Rough figures, taken from calculations and perturbed at random

monoclinic gallium sesquioxide, C_O–Hf_Ga pair; approximate HSE06 (remark: the host may rearrange around C_O–Hf_Ga(+3); the host may rearrange around C_O(+2)); binding energy of the complex (positive means attraction) for C_O^{••} + Hf_Ga^{•} ⇌ (C_O–Hf_Ga)^{•••}: -1.76 eV
wurtzite AlN in P63mc, B on Al's site next to Ge on Al's site; approximate HSE06; binding energy of the complex (positive means attraction) for E_F = E_v + E_g/2: 0 eV